Ca$_5$Mg$_{15}$Sb$_8$Pd$_{12}$(110) slab [Pccm]
functional: ML-r²SCAN
E$_{vac}$ − E$_F$: 3.71 eV